Machine-learning estimates, not calculations

aluminum arsenide (AlAs), Co-Si pair (Co_i–Si_Al)
functional: surrogate HSE
remark: shallow levels aren't counted
transition level above valence band (+1/0): 1.87 eV

gallium arsenide (GaAs), O-Ag pair (O_As–Ag_Ga)
functional: ML-estimated HSE
remark: shallow levels aren't counted
transition level below conduction band (0/-1): 1.09 eV

cubic calcium fluoride (CaF2) (space group Fm-3m), vacancy-assisted diffusion of substitutional Sc on Ca sites, fluorite-type, q=-1
functional: ML-r²SCAN
migration barrier: 2.53 eV

silicon (Si), Zn-Sb pair (Zn_Si–Sb_Si)
functional: estimated HSE
remark: shallow levels aren't counted
transition level above valence band (0/-1): 0.29 eV